Rough figures, taken from calculations and perturbed at random

Q: What does approximate r2SCAN give for Ru migration by the interstitial mechanism in ZrO2 in P21/c (monoclinic, charge +1, unpaired electrons: 1)?
A: The migration barrier in the (1 0 0) plane is 2.91 eV.

Q: What does approximate HSE06 give for F_O-Hf_La in hexagonal La2O3?
A: The binding energy Eb (energy cost of separating the pair) for (F_O-Hf_La)⁺² formed from F_O⁺¹ + Hf_La⁺¹ is -0.12 eV.

Q: What does approximate HSE06 give for Ga diffusing interstitially in zircon-type HfSiO4 (triply positive)?
A: The migration energy along [0 0 1] is 0.57 eV.

Task: estimate the approximate HSE06 result for Ge on Si's site next to a vacancy of Si in 4H-SiC in P63mc (remark: Ge_Si–v_Si(0) can rearrange into a lower defect; Ge_Si–v_Si can rearrange into a lower defect; v_Si can rearrange into a lower defect).
Answer: binding energy Eb (energy cost of separating the pair) for (Ge_Si-v_Si)⁰ formed from Ge_Si⁰ + v_Si⁰ 0.76 eV

Task: estimate the approximate HSE06 result for N_O-F_i in bixbyite In2O3 in Ia-3 (remark: N_O–F_i(+4) can rearrange into a lower defect; N_O–F_i(+4) may not be converged; N_O–F_i can rearrange into a lower defect; F_i can rearrange into a lower defect).
Answer: binding energy Eb (energy cost of separating the pair) for (N_O-F_i)⁺⁴ formed from N_O⁺⁴ + F_i⁰ 0.71 eV

Q: What does approximate r2SCAN give for P diffusing interstitially in θ-Al2O3 (net charge +5) (remark: r2SCAN's barrier changed by +0.41 eV from the smaller supercell to the larger, so it may not be converged in the cell's size; In r2SCAN a form with the displaced host atom further from the guest, or the host further rearranged, lies up to 0.6 eV below the lowest compact form)?
A: The migration energy along [0 1 0] is 2.71 eV.

Q: What does approximate HSE06 give for In_Ga-v_Ga in α-GaN (remark: In_Ga–v_Ga can rearrange into a lower defect)?
A: The (−3/−2) triple acceptor level above the valence band is 1.85 eV.

Task: estimate the approximate HSE06 result for Ge_Si-Cu_i in diamond cubic Si in Fd-3m.
Answer: binding energy Eb (energy cost of separating the pair) for (Ge_Si-Cu_i)⁺¹ formed from Ge_Si⁰ + Cu_i⁺¹ 0.07 eV